Machine-learning estimates, not calculations

At the estimated HSE06 hybrid DFT level, a vacancy–Ag defect pair (VC–AgC) in 4H-silicon carbide (remark: shallow levels aren't counted) shows an ε(+1/+2) − E$_v$ of 0.62 eV.